Surrogate-model predictions

{"compound": "Ti5Si4(101)/TiRe(100)", "method": "ML-r2SCAN+rVV10", "work of interfacial separation [J m⁻²]": 5.82}
{"compound": "PtTe2(0001)/Ge4As2Te7(0001)", "method": "ML-r2SCAN+rVV10", "remark": "this method failed a lab check: work of separation", "work of interfacial separation [J m⁻²]": 0.43}
{"compound": "Sc2S3(001)/Cu2SiS3(010)", "method": "ML-r2SCAN+rVV10", "work of interfacial separation [J m⁻²]": 1.24}
{"compound": "Pd(001) on RuB2(210) (ruthenium diboride structure)", "method": "ML-r2SCAN+rVV10", "remark": "this method has passed no lab check, and failed one on pairs that react", "work of separation (WoS) [J m⁻²]": 4.01}
{"compound": "Mo3Ga(110)/Cu3Al(100)", "method": "ML-r2SCAN+rVV10", "work of interfacial separation [J m⁻²]": 4.08}
{"compound": "YH2(110)/fcc Co(111)", "method": "ML-r2SCAN+rVV10", "work of interfacial separation [J m⁻²]": 2.12}
{"compound": "Nb5Si3(110)/Ni3Si(111)", "method": "ML-r2SCAN+rVV10", "work of interfacial separation [J m⁻²]": 4.01}
{"compound": "tetragonal MoO2(101)/ThN(110)", "method": "ML-r2SCAN+rVV10", "work of interfacial separation [J m⁻²]": 3.07}